compound, space group, functional, D_calc [g/cm³]
Hg3CsRb4F12, "Im-3m, #229", ML-r²SCAN, 5.4